These notes report only estimates from a machine-learned model of what the named methods would give, not calculations or measurements. Some random noise has been added.

Surrogate HSE06 | Au on Ge's site next to Hf on Ge's site in zinc-blende SiGe (F-43m, an ordered alloy) | binding energy of the complex (positive means attraction) for neutral pair from neutral constituents | about 0.6 eV
Within surrogate HSE06, the incremental binding energy (separate cluster and interstitial minus the combined complex, all neutral) for one vanadium atom in an interstitial position trapped by a monovacancy with one Al substituted in its first shell in diamond cubic silicon comes to 2.1 eV.
If surrogate HSE06 is used for interstitial Fe next to interstitial Zn in diamond cubic Si (Fd-3m), the resulting binding energy (positive if they attract) (between neutral defects) is about 1.0 eV.
Modelling an interstitial tungsten atom added to a dopant-vacancy complex of composition In4V in Si (remark: all defects neutral) with surrogate HSE06, one finds that the stepwise interstitial binding energy is 1.38 eV.
Q: What is the surrogate HSE06 binding energy (positive if they attract) (between neutral defects) for a vacancy of Si next to Co on Ge's site in zinc-blende SiGe (F-43m, an ordered alloy)? A: 1.64 eV.
The value we adopt for the surrogate HSE06 sequential binding energy (energy with which the preformed neutral cluster holds one further neutral interstitial) of an interstitial chromium atom bound to a complex of one vacancy and three Be on adjoining lattice sites in Ge is 2.1 eV.
Going by surrogate HSE06, the pair binding energy (energy released on pairing) for neutral pair from neutral constituents for Al_Ge-Ga_Ge in α-Ge should be about -0.1 eV.
As for a single S2AsV defect in diamond cubic Si (remark: all defects neutral), the overall binding energy with surrogate HSE06 comes out at about 6.8 eV.
Applied to an extra platinum atom between lattice sites added to a cluster of four S substituted next to a vacancy in diamond-cubic Ge (Fd-3m), surrogate HSE06 gives the attachment energy (one extra neutral interstitial joining a neutral cluster, positive if bound) as 1.9 eV.
Turning to a pair made of a hydrogen dopant on a silicon site and an interstitial fluorine atom in zinc blende Si₀.₅Ge₀.₅ (ordered alloy phase), the surrogate HSE06 Eb (neutral pair from neutral constituents, energy released on pairing) amounts to 1.7 eV.
